Estimates, from a fitted model

# ML-estimated highest optical phonon frequency [cm⁻¹]; ML-estimated thermal conductivity λ [W/(m K)]; ML-estimated Debye temperature [K]
Y3NiAu2O3F11, 715 1.54 310
FeC6BrN4O, 2442 3.24 222
CuSe2Br, 220 1.53 178
Ba3Y2F12, 447 2.46 318
BSe0.08S1.92, 999 5.00 247
SrLa2Yb2O7, 633 2.39 386
YFe3La4O12, 679 3.50 442
Rb2SiCl6, 473 0.78 168